Estimated by a model fitted to DFT

{"formula": "P4₂/mnm IrO₂(101) deposited on I4̄2d AgGaSe₂(101)", "xc": "surrogate r2SCAN+rVV10", "remark": "this method failed a lab check: work of separation", "work per unit area to separate the interface into two free surfaces [J/m2]": 1.43}
{"formula": "Pm-3m FeRh(110) on P6/mmm NbB2(10-11)", "xc": "surrogate r2SCAN+rVV10", "work per unit area to separate the interface into two free surfaces [J/m2]": 4.1}
{"formula": "I4/mmm In(001) deposited on Fd3̄m NdPt₂(100)", "xc": "surrogate r2SCAN+rVV10", "work per unit area to separate the interface into two free surfaces [J/m2]": 2.48}
{"formula": "CoAl(110)–Ti-terminated Mn5Si3-type Ti₅Si₃(0001) interface", "xc": "surrogate r2SCAN+rVV10", "remark": "this method has passed no lab check, and failed one on pairs that react", "reversible work per unit area to separate the interface into two free surfaces [J/m2]": 3.12}